Q: What does ML-r2SCAN+rVV10 give for the (100) face of Bi4 Rh4 Sr3 in #217?
A: The surface energy per unit area is 0.96 J m⁻².

Task: estimate the ML-r²SCAN result for Cu1 O3 Ru1 in #10.
Answer: predicted energy band gap 0.00 eV